Surrogate-model predictions

| formula | space group | case | functional | migration barrier [eV] |
|---|---|---|---|---|
| Sc<sub>2</sub>O<sub>3</sub> (scandium oxide) | Ia-3, #206 | migration of the C<sub>O</sub>–V<sub>O</sub> pair, bixbyite, q = 0 | ML-predicted r2SCAN meta-GGA | 2.09 |
| Al<sub>2</sub>O<sub>3</sub> (aluminum oxide) | R-3c, #167 | tin interstitial migration, corundum, q = +2 | ML-predicted HSE06 hybrid DFT | 2.55 |
| InGaAs2 | P-4m2 | Mo migration by the interstitial mechanism, ordered zinc-blende, charge +1 | ML-estimated r2SCAN meta-GGA | 0.73 |
| HfSiO4 | I41/amd | Ga migration by the interstitial mechanism, zircon-type, charge -1 | estimated r2SCAN meta-GGA | 0.57 |
| AlAs (aluminum arsenide) | F-43m, #216 | lanthanum interstitial migration, zinc-blende, q = +1 | surrogate HSE06 hybrid DFT | 1.61 |
| YF<sub>3</sub> (yttrium fluoride) | Pnma, #62 | arsenic interstitial migration, orthorhombic, q = +3 | surrogate r2SCAN meta-GGA | 1.72 |
| In<sub>2</sub>O<sub>3</sub> (indium oxide) | Ia-3, #206 | migration of the As<sub>O</sub>–V<sub>O</sub> pair, bixbyite, q = +1 | ML-predicted r2SCAN meta-GGA | 2.37 |
| ZnTe | F-43m | O migration by the vacancy mechanism, zinc-blende, on Te's site, paired with a vacancy of Te, charge +4 | ML-estimated HSE06 hybrid DFT | 1.33 |
| ZnS (zinc sulfide) | F-43m, #216 | nickel interstitial migration, zinc-blende, q = +2 | ML-predicted r2SCAN meta-GGA | 0.73 |
| ZrO<sub>2</sub> (zirconium oxide) | P2<sub>1</sub>/c, #14 | vanadium interstitial migration, monoclinic, q = +3 | ML-predicted r2SCAN meta-GGA | 2.37 |
| Si | Fd-3m, #227 | silver interstitial migration, diamond-cubic, q = 0 | ML-predicted r2SCAN meta-GGA | 0.4 |
| CdTe (cadmium telluride) | F-43m, #216 | gold interstitial migration, zinc-blende, q = -1 | surrogate r2SCAN meta-GGA | 0.69 |
| ZnO (zinc oxide) | P6<sub>3</sub>mc, #186 | nickel interstitial migration, wurtzite, q = 0 | ML-HSE06 hybrid DFT | 0.71 |
| SnO (tin oxide) | P4/nmm, #129 | tantalum interstitial migration, tetragonal, q = 0 | estimated r2SCAN meta-GGA | 1.13 |
| NiSi | Pnma | Ag migration by the vacancy mechanism, orthorhombic, on Ni's site, paired with a vacancy of Ni | surrogate r2SCAN meta-GGA | 2.41 |
| LaAlO<sub>3</sub> (lanthanum aluminum oxide) | R-3c, #167 | tungsten interstitial migration, rhombohedral, q = +4 | estimated HSE06 hybrid DFT | 2.47 |
| MgO | Fm-3m | P migration by the vacancy mechanism, rock-salt, on O's site, paired with a vacancy of O, charge +1 | surrogate HSE06 hybrid DFT | 2.93 |
| GaAs (gallium arsenide) | F-43m, #216 | strontium interstitial migration, zinc-blende, q = +2 | estimated r2SCAN meta-GGA | 1.53 |
| AsB | F-43m, #216 | calcium interstitial migration, zinc-blende, q = +2 | ML-HSE06 hybrid DFT | 2.06 |
| TaN (tantalum nitride) | P-6m2, #187 | migration of the Sr<sub>Ta</sub>–V<sub>Ta</sub> pair, WC-type | ML-r2SCAN meta-GGA | 3.94 |
| HfO<sub>2</sub> (hafnium oxide) | P2<sub>1</sub>/c, #14 | migration of the In<sub>Hf</sub>–V<sub>Hf</sub> pair, monoclinic, q = -5 | estimated r2SCAN meta-GGA | 2.32 |
| BeO | P63mc | Ga migration by the interstitial mechanism, wurtzite, charge +3 | surrogate r2SCAN meta-GGA | 1.46 |
| O<sub>4</sub>SiZr | I4<sub>1</sub>/amd, #141 | migration of the S<sub>O</sub>–V<sub>O</sub> pair, zircon-type, q = +2 | estimated r2SCAN meta-GGA | 2.39 |
| ZnSe | F-43m | Cr migration by the interstitial mechanism, zinc-blende, charge +3 | ML-estimated HSE06 hybrid DFT | 1.22 |
| Ge | Fd-3m, #227 | tantalum interstitial migration, diamond-cubic, q = 0 | ML-r2SCAN meta-GGA | 1.77 |
| YOF | R-3m | Mn migration by the interstitial mechanism, rhombohedral, charge 0 | ML-estimated r2SCAN meta-GGA | 1.74 |
| GeO2 | P42/mnm | Ar migration by the interstitial mechanism, rutile, charge +2 | ML-estimated r2SCAN meta-GGA | 0.84 |
| GaP | F-43m | Ni migration by the interstitial mechanism, zinc-blende, charge +2 | estimated r2SCAN meta-GGA | 0.84 |
| Y<sub>3</sub>Al<sub>5</sub>O<sub>12</sub> (yttrium aluminum oxide) | Ia-3d, #230 | migration of the N<sub>O</sub>–V<sub>O</sub> pair, garnet, q = +3 | ML-estimated r2SCAN meta-GGA | 1.3 |
| SiC | P63mc | P migration by the interstitial mechanism, 4H, charge +1 | ML-estimated r2SCAN meta-GGA | 1.73 |
| GaN (gallium nitride) | P6<sub>3</sub>mc, #186 | chromium interstitial migration, wurtzite, q = +2 | estimated r2SCAN meta-GGA | 1.36 |
| TiC (titanium carbide) | Fm-3m, #225 | migration of the Mg<sub>C</sub>–V<sub>C</sub> pair, rock-salt | surrogate r2SCAN meta-GGA | 4.78 |